Rough figures, taken from calculations and perturbed at random

We ran approximate HSE06 on Mn migration by the interstitial mechanism in InGaZnO4 in P2/m (ordered crystalline, charge +2, unpaired electrons: 5) (remark: In r2SCAN a form with the displaced host atom further from the guest, or the host further rearranged, lies up to 0.4 eV below the lowest compact form) and found that its migration barrier (along [0 1 0]) is 0.92 eV. When migration of the Cr interstitial in zinc-blende BN in F4̄3m (q = +2, unpaired electrons: 2) is calculated with approximate r²SCAN, the migration barrier (in all three dimensions) is 2.25 eV.